These calculated values have been blurred a little, so none is exact.

In the case of the Ta(110)/TaN-terminated Ta$_{2}$N(11$\bar{2}$1) interface, the separation work from approximate r2SCAN+rVV10 is about 4.88 J/m2.
Approximate DFT-r2SCAN | diffusion of Ti-site Au via Ti vacancies in C54 TiSi$_{2}$ | upper bound on the 3D migration barrier | about 4.35 eV
Density functional theory with approximate HSE06 + SOC puts the VBM of InP relative to In$_{0.5}$Ga$_{0.5}$As$_{0.5625}$P$_{0.4375}$ for InP/In0.5Ga0.5As0.5625P0.4375 on InP(001) at -0.37 eV.
In this work, the metastable transition level (4+/3+) below E$_{c}$ for a vacancy of Te next to a vacancy of Te in zinc-blende CdTe (F-43m) at the approximate DFT-HSE06 level is about 0.05 eV.
At the approximate DFT-HSE06 level, the binding energy E$_{b}$ (> 0 is attractive) for n-type limit, E$_{F}$ = E$_{c}$ for a pair made of C on the O site and Al on the Zr site in monoclinic ZrO$_{2}$ (P2$_{1}$/c) is -0.76 eV.
For the ΔE relative to the closest pair (lowest found, q = -2, d = 5.37 Å) for a pair made of Ca on the La site and Ca on the La site in rhombohedral LaAlO$_{3}$, the approximate DFT-r2SCAN value is about -0.14 eV.
[approximate DFT-HSE06] The migration energy (E$_{m}$) for three-dimensional transport for Au migration by the interstitial mechanism in SiGe (F-43m, ordered zinc-blende, charge -1) is about 1.1 eV.
The short answer is that the approximate PBE0 acceptor level (0/−) above E$_{v}$ for a La vacancy in rhombohedral perovskite LaAlO$_{3}$ is 1.07 eV.
The predicted VBM of GaSb relative to In$_{0.875}$Al$_{0.125}$As$_{0.75}$Sb$_{0.25}$ for the GaSb/In$_{0.875}$Al$_{0.125}$As$_{0.75}$Sb$_{0.25}$ interface, (001) orientation, at the in-plane lattice constant of GaSb, using approximate HSE06 + SOC, is 0.5 eV.
Using approximate PBE0, we find that the binding energy E$_{b}$ (> 0 is attractive) for (Nb$_{Hf}$–N$_{i}$)$^{••}$ formed from Nb$_{Hf}^{•}$ + N$_{i}^{•}$ for a pair made of N in an interstitial position and Nb on the Hf site in m-HfO$_{2}$ (remark: Nb_Hf–N_i can rearrange into a lower defect; N_i can rearrange into a lower defect) is -0.28 eV.
The entry for the In$_{0.125}$Al$_{0.8125}$Ga$_{0.0625}$Sb/Ga$_{0.25}$Al$_{0.75}$Sb interface, (110) orientation, at the in-plane lattice constant of GaSb records the approximate HSE06 + SOC CBM of Al$_{0.75}$Ga$_{0.25}$Sb relative to In$_{0.125}$Al$_{0.8125}$Ga$_{0.0625}$Sb as about 0.14 eV.
